Rough figures, taken from calculations and perturbed at random

## corundum aluminium oxide, C–vacancy pair moving on the O sublattice, q=0
approximate r2SCAN results
E_mig for 3D diffusion: 3.01 eV